Surrogate-model predictions for real and hypothetical materials (not calculations)

Calculations on sodium yttrium borohydride [Cmcm, no. 63] with ML-r²SCAN yield an electron effective mass of 1.51 m_0.
With ML-r2SCAN+rVV10, we obtain for Li2S·5H2O [Cmcm] an electron effective mass of 0.47 m_0.
With ML-r²SCAN, we obtain for Na2CaZnAs2 [C2, no. 5] an electron effective mass of 0.140 m_0.
With ML-r2SCAN+rVV10, we obtain for Po2As3PSe2I4 [P1] an electron effective mass of 0.39 m_0.
With ML-r2SCAN+rVV10, we obtain for C15H11BCl2N2 [C2/c] an electron effective mass of 5.1 m_0.
Calculations on C5H8NO8PSr2 [P-1, no. 2] with ML-r2SCAN+rVV10 yield an electron effective mass of 10.8 m_0.
With ML-r²SCAN, we obtain for ScCrO4Cl [P-1, no. 2] an electron effective mass of 2.73 m_0.
With ML-r2SCAN+rVV10, we obtain for CdInAlO4 [I-4, no. 82] an electron effective mass of 0.32 m_0.
Calculations on AgPaF6 [P-31c] with ML-r²SCAN yield an electron effective mass of 37 m_0.
With ML-r2SCAN+rVV10, we obtain for Rb2SnTeS2 [C2/m, no. 12] an electron effective mass of 0.61 m_0.
With ML-r2SCAN+rVV10, we obtain for PbYInBr6 [P-31c, no. 163] an electron effective mass of 1.49 m_0.
Calculations on Zn4In6O13 [I-43m, no. 217] with ML-HSE06 with spin-orbit coupling where it matters, over all directions yield an electron effective mass of 0.245 m_0.